Neural-network predictions for materials that may not exist (not first-principles results).

With ML-r²SCAN, we obtain for the (01-12) surface of Sr3MgPtO6 (space group R-3c) (from the bulk band edges) an ionisation energy of 3.88 eV.